Task: estimate the ML-HSE06 result for Eu on Sr's site in Sr4Nb2O9 (P63/m) (remark: further charges may be stable).
Answer: transition level above valence band (0/-1) 5.02 eV

Q: What does ML-r2SCAN+rVV10 with HSE06 band edges give for a palladium-on-magnesium substitution (Pd_{Mg}) in Na2MgZrS4 (P2/m, No. 10) (remark: further charges may be stable)?
A: The transition level above valence band (0/-1) is 1.68 eV.

Q: What does ML-r2SCAN with HSE06 band edges give for a native nitrogen interstitial (N_{i}) in CuZn7Ge8N16 (P1, No. 1) (remark: further charges may be stable)?
A: The transition level above valence band (0/-1) is 2.08 eV.

Q: What does ML-r2SCAN+rVV10 with HSE06 band edges give for a lithium-on-cadmium substitution (Li_{Cd}) in ZnCd3Te4 (I-42m, No. 121) (remark: further charges may be stable)?
A: The transition level above valence band (0/-1) is 0.04 eV.

Q: What does ML-HSE06 give for Sb vacancy in SnSb2Te4 (R-3m) (remark: further charges may be stable)?
A: The transition level above valence band (0/-1) is 0.00 eV.

Task: estimate the ML-DD-RSH-CAM result for a potassium-on-strontium substitution (K_{Sr}) in Sr4Ga2Te2Se5 (P4/mbm, No. 127) (remark: further charges may be stable).
Answer: transition level above valence band (0/-1) 0.39 eV

Task: estimate the ML-HSE06 result for Mg on Ga's site in InGa3O6 (P-1) (remark: further charges may be stable).
Answer: transition level above valence band (0/-1) 0.81 eV

Q: What does ML-HSE06 give for a fluorine-on-sulfur substitution (F_{S}) in AgBiP2S6 (P-1, No. 2) (remark: further charges may be stable)?
A: The transition level above valence band (0/-1) is 1.62 eV.

Task: estimate the ML-r2SCAN+rVV10 with HSE06 band edges result for N on S's site in Cu2Al2Te3S (C2) (remark: further charges may be stable).
Answer: transition level above valence band (0/-1) 0.07 eV

Q: What does ML-r2SCAN with HSE06 band edges give for a vanadium-on-gallium substitution in LaGa3O6 (P6_3/mmc, No. 194) (remark: further charges may be stable)?
A: The transition level above valence band (0/-1) is 4.29 eV.

Q: What does ML-HSE06 give for an aluminum-on-zirconium substitution (Al_{Zr}) in zirconium titanate (ZrTiO4) (P2/c, No. 13) (remark: further charges may be stable)?
A: The transition level above valence band (0/-1) is 0.83 eV.

Task: estimate the ML-HSE06 result for Ba on Sc's site in BiScS3 (P21/m) (remark: further charges may be stable).
Answer: transition level above valence band (0/-1) 0.06 eV

Task: estimate the ML-r2SCAN+rVV10 with HSE06 band edges result for a native antimony interstitial (Sb_{i}) in iron monoantimonide (FeSb) (F-43m, No. 216) (remark: further charges may be stable).
Answer: transition level above valence band (0/-1) 0.78 eV

Task: estimate the ML-r²SCAN result for In on Cu's site in Cu2O (Pn-3m) (remark: further charges may be stable).
Answer: transition level above valence band (0/-1) 1.66 eV

Q: What does ML-HSE06 give for a niobium-on-zirconium substitution (Nb_{Zr}) in baghdadite (Ca3ZrSi2O9) (remark: further charges may be stable)?
A: The transition level above valence band (0/-1) is 5.10 eV.

Q: What does ML-HSE06 give for Mo on O's site in C10H6O4 (Fdd2) (remark: further charges may be stable)?
A: The transition level above valence band (0/-1) is 2.69 eV.